Surrogate-model predictions

Task: estimate the estimated r²SCAN+rVV10 result for Fm-3m Co2MnGe(100) on I-42d ZnGeAs2(100) (remark: this method failed a lab check: work of separation).
Answer: work of separation W<sub>sep</sub> 2.7 J/m^2

Task: estimate the estimated r²SCAN+rVV10 result for Aea2 Si<sub>2</sub>CN<sub>4</sub>(100)/P3<sub>2</sub>21 SiO<sub>2</sub>(10-11).
Answer: work of separation W<sub>sep</sub> 3.2 J/m^2

Q: What does estimated r²SCAN+rVV10 give for Fm-3m Cu(100)/I4/mmm Bi<sub>2</sub>O<sub>2</sub>Te(112) (remark: this method failed a lab check: work of separation)?
A: The work of separation W<sub>sep</sub> is 1.3 J/m^2.

Q: What does estimated r²SCAN+rVV10 give for Fd-3m LaRu<sub>2</sub>(100)/P6<sub>3</sub>/mmc Ta<sub>2</sub>GaC(0001)?
A: The work of separation W<sub>sep</sub> is 4.4 J/m^2.

Q: What does estimated r²SCAN+rVV10 give for R-3m PtCoO<sub>2</sub>(0001)/P4<sub>2</sub>/mnm MgF<sub>2</sub>(110) (remark: this method failed a lab check: work of separation)?
A: The work of separation W<sub>sep</sub> is 1.3 J/m^2.

Q: What does estimated r²SCAN+rVV10 give for Pbcn Mo2C(010) on P-3m1 Rb2PtC2(11-20) (remark: this method failed a lab check: work of separation)?
A: The work of separation W<sub>sep</sub> is 1.6 J/m^2.

Q: What does estimated r²SCAN+rVV10 give for P6<sub>3</sub>/mmc RhTe(10-10)/P-42<sub>1</sub>c Pd<sub>4</sub>S(100)?
A: The work of separation W<sub>sep</sub> is 2 J/m^2.

Task: estimate the estimated r²SCAN+rVV10 result for P63/mmc BaAgP(0001) on Fd-3m Ge(111).
Answer: work of separation W<sub>sep</sub> 0.8 J/m^2

Q: What does estimated r²SCAN+rVV10 give for P4/mmm FePt(101) on Pm-3m Ti3AlC(100)?
A: The work of separation W<sub>sep</sub> is 3.7 J/m^2.

Task: estimate the estimated r²SCAN+rVV10 result for P4/nmm BiOBr(001)/F-43m ZnS(100).
Answer: work of separation W<sub>sep</sub> 0.3 J/m^2

Task: estimate the estimated r²SCAN+rVV10 result for Pt<sub>3</sub>Sn(111) on a SnO<sub>2</sub>(110) substrate (remark: this method failed a lab check: a work of adhesion's change between two substrates).
Answer: work of separation W<sub>sep</sub> 1.4 J/m^2

Task: estimate the estimated r²SCAN+rVV10 result for Fm-3m LaSe(100)/R-3c LaCuO<sub>3</sub>(01-12).
Answer: work of separation W<sub>sep</sub> 5.2 J/m^2

Q: What does estimated r²SCAN+rVV10 give for Cu3Au(111) on B-ended MoB2(0001) (rhombohedral MoB2 structure) (remark: this method has passed no lab check, and failed one on pairs that react)?
A: The work of separation W<sub>sep</sub> is 2.9 J/m^2.

Q: What does estimated r²SCAN+rVV10 give for Fm-3m Ir(111) on P21/c Mg3P2O8(011) (remark: this method failed a lab check: work of separation)?
A: The work of separation W<sub>sep</sub> is 0.7 J/m^2.

Q: What does estimated r²SCAN+rVV10 give for Fm-3m Ag(111)/I4/mmm Rb<sub>2</sub>HgO<sub>2</sub>(101) (remark: this method failed a lab check: work of separation)?
A: The work of separation W<sub>sep</sub> is 0.5 J/m^2.

Task: estimate the estimated r²SCAN+rVV10 result for Fm-3m CrN(100)/Fd-3m Ge(110).
Answer: work of separation W<sub>sep</sub> 1 J/m^2

Q: What does estimated r²SCAN+rVV10 give for C2/m Pt<sub>3</sub>Si(10-1)/Pnma HfSi(001)?
A: The work of separation W<sub>sep</sub> is 3.8 J/m^2.

Task: estimate the estimated r²SCAN+rVV10 result for Imm2 Cu<sub>2</sub>SnTe<sub>3</sub>(010)/F-43m GaSb(110) (remark: this method failed a lab check: work of separation).
Answer: work of separation W<sub>sep</sub> 1 J/m^2

Q: What does estimated r²SCAN+rVV10 give for Pnma TiB(101)/P6<sub>3</sub>/mmc Os(0001)?
A: The work of separation W<sub>sep</sub> is 5 J/m^2.

Task: estimate the estimated r²SCAN+rVV10 result for P4/mmm Sr2Nb5O9(001) on Pm-3m LaAlO3(110) (remark: this method failed a lab check: work of separation).
Answer: work of separation W<sub>sep</sub> 1.4 J/m^2

Task: estimate the estimated r²SCAN+rVV10 result for I-42d CuInSe<sub>2</sub>(101)/F-43m TiPtGe(110).
Answer: work of separation W<sub>sep</sub> 1.8 J/m^2

Task: estimate the estimated r²SCAN+rVV10 result for Be(0001) on a Mo<sub>5</sub>Si<sub>3</sub>(101) substrate (remark: this method has passed no lab check, and failed one on pairs that react).
Answer: work of separation W<sub>sep</sub> 3.4 J/m^2

Q: What does estimated r²SCAN+rVV10 give for I4/m Nb5Te4(110) on Fd-3m LuRh2(100)?
A: The work of separation W<sub>sep</sub> is 1.9 J/m^2.

Task: estimate the estimated r²SCAN+rVV10 result for Fm-3m PmPo(100)/P6<sub>3</sub>/mmc LiO(10-10) (remark: this method failed a lab check: work of separation).
Answer: work of separation W<sub>sep</sub> 1.8 J/m^2

Task: estimate the estimated r²SCAN+rVV10 result for Pm-3m ScPt<sub>3</sub>(110)/P-3m1 Ba<sub>3</sub>MgNb<sub>2</sub>O<sub>9</sub>(11-20) (remark: this method failed a lab check: work of separation).
Answer: work of separation W<sub>sep</sub> 1.7 J/m^2

Task: estimate the estimated r²SCAN+rVV10 result for P4/mmm CuAu(110)/Fm-3m Pb(100).
Answer: work of separation W<sub>sep</sub> 1.7 J/m^2

Task: estimate the estimated r²SCAN+rVV10 result for R-3c Ni<sub>3</sub>C(01-12)/I4<sub>1</sub>/a BaAu<sub>2</sub>O<sub>4</sub>(110) (remark: this method failed a lab check: work of separation).
Answer: work of separation W<sub>sep</sub> 3 J/m^2

Q: What does estimated r²SCAN+rVV10 give for Fm-3m Ag(111)/Pm-3m FeNi<sub>3</sub>(111)?
A: The work of separation W<sub>sep</sub> is 2.8 J/m^2.

Q: What does estimated r²SCAN+rVV10 give for I-42d ZnSnAs2(110) on Pnma PbBi2S4(001)?
A: The work of separation W<sub>sep</sub> is 0.8 J/m^2.